crystal & space group & case & theory & remark & result \\
\hline
Rh3Ti on amorphous HfSiO4 & - & - & ML-r²SCAN & a learned potential made the glass & unrelaxed interfacial separation energy per unit area 1.35 J m-2 \\
Sc8Ti3Ga8Fe3Ru19O3 & P1 & - & ML-r²SCAN & - & shear modulus of elasticity 94 GPa \\
Ni2OF3 & Imma & - & ML-r2SCAN+U & - & effective hole mass 3.08 m0 \\
ordered La$_{2}$Si$_{0.5}$Ge$_{0.5}$ & P2$_{1}$/m & - & ML-r²SCAN & - & estimated band gap E$_{g}$ 0.00 eV \\
Ca$_{3}$Ir$_{2}$Au$_{4}$ & P2 & - & ML-r²SCAN & - & ΔE$_{f}$ -0.59 eV per atom \\
amorphous Al38La37Si14Ta11 oxide & - & - & ML-r²SCAN & a learned potential made the glass & energy of formation (E$_{form}$) -3.35 eV per atom \\
YCu$_{2}$ScO$_{4}$ & R$\bar{3}$m & oxygen vacancy migration, ion charge: -2, path: the easiest & ML-HSE06 on a learned potential's paths & - & migration energy 1.31 eV \\
MgTlF$_{5}$ & Pnma & - & ML-HSE06 & - & electronic contribution to the dielectric constant 2.35 \\
orthorhombic SrCaSn(100)/rhombohedral SnSb$_{2}$Te$_{4}$(0001) heterojunction & - & - & ML-r2SCAN+rVV10 with HSE06 band edges & - & ΔE$_{v}$ (SrCaSn relative to SnSb$_{2}$Te$_{4}$) 0.42 eV \\
TiTeSe$_{4}$ (2L) & - & - & ML-r2SCAN+rVV10 & this method failed a lab check & work of separation 0.293 J m-2 \\
Mn$_{2}$PtHf$_{6}$ & P$\bar{3}$1m & - & ML-r2SCAN+rVV10 & - & ΔE$_{f}$ -0.30 eV per atom \\
YLiO$_{2}$ & R$\bar{3}$m & - & ML-r2SCANh & - & static relative permittivity 22.2 \\